Estimates from a network trained on simulations for possibly hypothetical materials (not simulated directly).

## V₄GeC₂ in #63
ML-r2SCAN meta-GGA results
estimated band-gap energy: 0.0 eV

## (40-3)-oriented TiPb₅C₄ surface in #12
ML-RPBE results
RPBE ΔE_ads(*H): 0.1 eV

## YZn/F-terminated diamond(111) interface
ML-r2SCAN meta-GGA results
areal energy density of the interface: -5.4 J m-2

## a-As₇₅Ga₇Te₁₈
ML-r2SCAN+rVV10 results
remark: a learned potential made the glass
elastic modulus (E): 29 GPa

## Rh₃IrP₄Te₄ in #146
ML-r2SCAN, quasi-harmonic to first order results
r²SCAN orientation-averaged coefficient of linear thermal expansion at 300 K: 7 ppm/K

## (001)-oriented Nb₃Pd₇ surface in #123
ML-r2SCAN meta-GGA results
surface energy σ: 1.9 J m-2

## junction between GaPSb (37.5% Sb) and In₀.₇₅Al₀.₂₅As₀.₇₅P₀.₂₅ on a (001) InP substrate
ML-HSE06 + SOC results
remark: this method failed a lab check
valence band lineup (GaP₀.₆₂₅Sb₀.₃₇₅ measured from In₀.₇₅Al₀.₂₅As₀.₇₅P₀.₂₅): 0.5 eV

## YRh/zinc oxide (10-10) interface
ML-r2SCAN meta-GGA results
areal energy density of the interface: -2.6 J m-2

## (010)-oriented Ru₃P₄ surface in #12
ML-r2SCAN meta-GGA results
WF: 4.9 eV

## WIr/cadmium sulfide (10-10) interface
ML-r2SCAN meta-GGA results
areal energy density of the interface: 1.4 J m-2

## Ba₈AsCu₂ in #75
ML-r2SCAN+rVV10 results
estimated band-gap energy: 0.0 eV

## La₅MgSn₃ in #193
ML-r2SCAN meta-GGA results
intraband plasma frequency: 2.0 eV

## InAl3P4 in P-43m, Ge on Al's site
ML-HSE06 hybrid DFT results
remark: further charges may be stable
(+/0) charge transition level above the VBM: 2.3 eV

## Ca₃Al₂Si₃S₁₂ in #230
ML-r2SCAN meta-GGA results
high-frequency dielectric constant ε∞ (r2SCAN): 5.4

## MgNiIn in #62
ML-DFT (PBEsol) results
G: 32 GPa

## K9NbHBr3Cl10 in R-3m
ML-HSE06 hybrid DFT results
estimated band-gap energy: 2.9 eV